Estimates for ideal, clean interfaces

crystal	method	remark	work of separation [J m-2]
bct In(001) grown on hexagonal CdSe(11-20)	ML-estimated r2SCAN+rVV10	this method failed a lab check: work of separation	0.49
orthorhombic HfSi₂(010) grown on cubic Ge(110)	ML-estimated r2SCAN+rVV10	this method failed a lab check: work of separation	2.48
I41/amd WB(001) on P213 CoSi(100)	ML-estimated r2SCAN+rVV10	-	3.92
cubic LaSe(100) grown on tetragonal InGaSb₂(112) [zincblende (110)]	ML-estimated r2SCAN+rVV10	this method failed a lab check: work of separation	1.02
Os(0001) bonded to RuB₂(110) (ruthenium diboride structure)	ML-estimated r2SCAN+rVV10	this method has passed no lab check, and failed one on pairs that react	4.47
Fm-3m Rh(100) on P63/mmc PtSn(10-10)	ML-estimated r2SCAN+rVV10	-	3.22
cubic Rb₂PbCl₆(110) grown on cubic Li₂Se(110)	ML-estimated r2SCAN+rVV10	-	0.7
cubic TmAu(110) grown on monoclinic InTaO₄(010)	ML-estimated r2SCAN+rVV10	this method failed a lab check: work of separation	2.41
tetragonal AgGaSe₂(101) grown on cubic PbS(110)	ML-estimated r2SCAN+rVV10	-	0.53
Fm-3m LaBi(100) on Fm-3m Ag(100)	ML-estimated r2SCAN+rVV10	-	1.34
P-31m Ta2N(0001) on I4/mmm NbGa3(001)	ML-estimated r2SCAN+rVV10	-	4.8
tetragonal Ta₃B₂(100) grown on cubic Mo₃Ga(110)	ML-estimated r2SCAN+rVV10	-	5.36
C2/m TiO(001) on R-3m RbYS2(10-14)	ML-estimated r2SCAN+rVV10	this method failed a lab check: work of separation	1.27
L12 Ni₃Si(111) grown on cubic PbS(111)	ML-estimated r2SCAN+rVV10	this method failed a lab check: work of separation	0.94
Mg(0001) bonded to YAlO₃(100) (orthorhombic perovskite structure)	ML-estimated r2SCAN+rVV10	this method failed a lab check: a work of adhesion's change between two substrates	1.04
cubic MgAl₂O₄(100) grown on cubic CsPbCl₃(100)	ML-estimated r2SCAN+rVV10	-	0.85